Surrogate-model predictions

| crystal | method | remark | result |
|---|---|---|---|
| film of rhombohedral RbDyS2 (11-20) on trigonal Nd2O3 (01-11) | estimated r2SCAN+rVV10 | - | separation work 1.18 J/m² |
| film of cubic SrMg (100) on hexagonal Er (0001) | estimated r2SCAN+rVV10 | - | separation work 1.77 J/m² |
| film of tetragonal Nb3Si2 (100) on cubic Rb2Se (111) | estimated r2SCAN+rVV10 | this method failed a lab check: work of separation | separation work 0.87 J/m² |
| film of cubic SmRh (100) on cubic TbN (100) | estimated r2SCAN+rVV10 | this method failed a lab check: work of separation | separation work 2.95 J/m² |
| film of hexagonal Ru7B3 (0001) on rhombohedral BiI3 (0001) | estimated r2SCAN+rVV10 | this method failed a lab check: work of separation | separation work 1.34 J/m² |
| film of hexagonal LiPd (0001) on cubic K2S (111) | estimated r2SCAN+rVV10 | this method failed a lab check: work of separation | separation work 0.46 J/m² |
| film of hexagonal Lu (10-10) on orthorhombic CrB4 (100) | estimated r2SCAN+rVV10 | - | separation work 5.18 J/m² |
| Zn(0001) on NbO(110) (niobium monoxide structure) | estimated r2SCAN+rVV10 | this method has passed no lab check, and failed one on pairs that react | ideal work of separation (W_sep) 2.25 J/m² |
| film of tetragonal CuGaS2 (101) on orthorhombic OsP2 (001) | estimated r2SCAN+rVV10 | - | separation work 1.58 J/m² |
| film of tetragonal Ti2N (110) on tetragonal W2B (101) | estimated r2SCAN+rVV10 | - | separation work 4.78 J/m² |
| Fm-3m ThN(100) on P63/mmc Ti3SiC2(0001) | estimated r2SCAN+rVV10 | - | separation work 2.86 J/m² |
| film of cubic FeRh (110) on tetragonal NiF2 (110) | estimated r2SCAN+rVV10 | this method failed a lab check: work of separation | separation work 0.94 J/m² |